A fitted model's guesses for known or invented materials.

| crystal | space group | method | result |
|---|---|---|---|
| Sr2MoO4 | Pbca | ML-r²SCAN+U | energy by which FM order is favored over the best competing order -54 meV per magnetic atom |
| Na4TeI2 | I4/mmm | ML-r²SCAN+rVV10 and r²SCAN | averaged LO-phonon energy E_LO 19.0 meV |